Rough figures, taken from calculations and perturbed at random

ZrHfO4 (space group Pc), defect pair of Hf-site Ta and Hf-site Sr, an ordered alloy by approximate DFT-HSE06 (remark: some electrons of Sr_Hf–Ta_Hf(-5) may be the host's own; Sr_Hf–Ta_Hf(-5) may not be converged; some electrons of Ta_Hf(-3) may be the host's own) -> binding energy of the complex for Sr_Hf (q = -2) + Ta_Hf (q = -3) → (Sr_Hf-Ta_Hf) (q = -5) (isolated defects minus complex) -1.01 eV
cubic Y2O3 (space group Ia-3), defect pair of Y-site Ge and Y-site Ge by approximate DFT-HSE06 -> binding energy of the complex for Fermi level at the host's own trapped hole's level (isolated defects minus complex) 0.04 eV
cuprite (Cu2O), defect pair of the Cu vacancy and Cu-site Mg by approximate DFT-HSE06 (remark: the host may rearrange around v_Cu(0)) -> binding energy of the complex for neutral defects (isolated defects minus complex) 3.48 eV
diamond cubic Si (space group Fd-3m), defect pair of Mn at an interstitial site and substitutional Au by approximate DFT-HSE06 -> binding energy of the complex for Au_Si (q = -1) + Mn_i (q = 0) → (Au_Si-Mn_i) (q = -1) (isolated defects minus complex) 2.2 eV
monoclinic HfO2 (space group P21/c), C on O's site next to N on O's site by approximate DFT-HSE06 (remark: a level of C_O–N_O may be missing) -> binding energy of the complex for C_O (q = -2) + N_O (q = -1) → (C_O-N_O) (q = -3) (isolated defects minus complex) -0.42 eV
anatase TiO2 (space group I41/amd), defect pair of O-site N and Ti-site Al by approximate DFT-HSE06 (remark: Al_Ti–N_O(+6) may not be converged; the host may rearrange around N_O(+7); N_O(+7) may not be converged) -> binding energy of the complex for Al_Ti (q = -1) + N_O (q = +7) → (Al_Ti-N_O) (q = +6) (isolated defects minus complex) 2.16 eV
wurtzite ZnO, defect pair of O-site N and Zn-site Cu by approximate DFT-HSE06 (remark: the host may rearrange around N_O(+3)) -> binding energy of the complex for Cu_Zn (q = 0) + N_O (q = +3) → (Cu_Zn-N_O) (q = +3) (isolated defects minus complex) 1.07 eV
α-Al2O3 (space group R-3c), defect pair of H at an interstitial site and Al-site Ca by approximate DFT-HSE06 -> binding energy of the complex for Ca_Al (q = 0) + H_i (q = +1) → (Ca_Al-H_i) (q = +1) (isolated defects minus complex) 0.83 eV
BN (space group F-43m), defect pair of the B vacancy and B-site Mg by approximate DFT-HSE06 (remark: Mg_B–v_B can rearrange into a lower defect) -> binding energy of the complex for Mg_B (q = -1) + V_B (q = -1) → (Mg_B-V_B) (q = -2) (isolated defects minus complex) -0.17 eV
α-quartz SiO2, defect pair of Cu at an interstitial site and O-site C by approximate DFT-HSE06 (remark: C_O–Cu_i(+3) may not be converged; the host may rearrange around C_O–Cu_i(+3)) -> binding energy of the complex for C_O (q = +2) + Cu_i (q = +1) → (C_O-Cu_i) (q = +3) (isolated defects minus complex) -1.51 eV
4H-SiC (space group P63mc), N on C's site next to a vacancy of Si by approximate DFT-HSE06 (remark: N_C–v_Si can rearrange into a lower defect; v_Si can rearrange into a lower defect) -> binding energy of the complex for Fermi level in the middle of the gap (isolated defects minus complex) 1.79 eV
m-ZrO2, defect pair of Zr-site Sc and O-site N by approximate DFT-HSE06 -> binding energy of the complex for N_O (q = +2) + Sc_Zr (q = -1) → (N_O-Sc_Zr) (q = +1) (isolated defects minus complex) 0.57 eV